Neural-network predictions for materials that may not exist (not calculations)

ML-r2SCAN with HSE06 band edges run on ordered Hf0.25Zr0.75O2 (space group #1), F substitutional on O (FO) (remark: further charges may be stable) finished: (+/0) donor level above the valence band = 5.00 eV
ML-r2SCAN meta-GGA run on Ca2Mg3HgNiS7 (space group #7) finished: estimated bandgap energy = 1.12 eV
ML-r2SCAN meta-GGA run on Dy5AsS5 (space group #12) (remark: 4f levels left out) finished: estimated bandgap energy = 0.00 eV
ML-r2SCAN+U run on GaCrF6 (space group #148), (01-12) surface plane, from the bulk band edges finished: E_vac − E_VBM = 9.83 eV
ML-DD-RSH-CAM run on MgAs2 (space group #98), Zn substitutional on As (ZnAs) (remark: further charges may be stable) finished: acceptor ionization energy (0/-) = 1.22 eV
an ML model of a dielectric-dependent hybrid + SOC run on interface of K0.5Ag0.5Nb0.75Sb0.25O3 with KTaO3 grown on LaScO3(001) (remark: this method failed a lab check) finished: VBM of K0.5Ag0.5Nb0.75Sb0.25O3 relative to KTaO3 = 0.16 eV
ML-r2SCAN with HSE06 band edges run on HfPt3 on β-Ga2O3(010) (remark: this method failed a lab check) finished: n-type SBH = 0.55 eV
ML-r2SCAN with HSE06 band edges run on BaP8 (space group #2), N substitutional on P (NP) (remark: further charges may be stable) finished: acceptor ionization energy (0/-) = 1.39 eV